Surrogate-model predictions

Crystal	Theory	Remark	Work of separation [J/m^2]
platinum diselenide (0001)/TaIr3(111) stack	ML-r²SCAN+rVV10	-	1.87
KSmS2(10-11)/tin dioxide (100) stack	ML-r²SCAN+rVV10	-	0.66
boron(01-12)/cadmium metaarsenate (10-10) stack	ML-r²SCAN+rVV10	-	5.11
hexagonal carbon(0001)/cubic cadmium sulfide (110) stack	ML-r²SCAN+rVV10	this method failed a lab check: work of separation	0.3
P4132 Ta3Al2C(110) on Pm-3n Mo3Ge(110)	ML-r²SCAN+rVV10	-	5.36
Cmcm ScGe(001) on P63/mmc Ta2GaC(0001)	ML-r²SCAN+rVV10	-	3.48
PtAl(100)/aluminum arsenide (100) stack	ML-r²SCAN+rVV10	this method failed a lab check: work of separation	1.69
V3Ge(100)/Nb3Si2(100) stack	ML-r²SCAN+rVV10	-	4.53